Estimates, from a fitted model

Columns: ML-estimated E_g [eV]; ML-estimated average atomic volume [Å³/atom]
TlIn₀.₆Co₀.₄S₂ = 1.71, 25.2
Rb3Ag2As5O10 = 2.98, 18.45
ErTlTe2 (R-3m) = 1.00, 33.3
BiHS₃ = 1.49, 21.0
S0.01K0.99MnAs = 1.01, 24.9
Ga2Se0.09Te2.91 = 1.11, 30.9
Ba₃Bi₅.₇₆Sb₀.₂₄PbS₁₃ = 1.05, 26.7
SrYbCsSe₃ = 2.26, 31.9
Bi₂Ag₂Al₂Se₃Cl₈ = 1.99, 26.5
GaSmBa₂K₂Te₆ = 1.67, 37.2
EuCd₂P₁.₉₄Sb₀.₀₆ = 1.20, 23.5
Ni₂ScGdSe₂O₉ = 3.73, 12.88
monoclinic OC₂Mo₂Cl₂ (C2/m) = 1.73, 17.47
Ta₃VNb₆O₂₅ = 3.22, 14.85
PtMnO₄ = 0.98, 10.19
BeYbKS₃ = 2.45, 22.1
Pb0.9Sr0.1Se = 0.43, 29.0
HgNa₂Ge₃S₈ = 2.80, 23.8
CaK₂GeO₄ = 4.77, 16.31
Al₀.₉₉Sc₀.₀₁Ga₄Te₇ = 1.18, 31.0
Cs₀.₀₅Rb₀.₉₅TbSe₂ = 2.96, 30.7
DyAl₃S₆ = 2.90, 20.8
NbS₂I₂ = 1.43, 28.7
B₂CCl₉ = 5.56, 25.1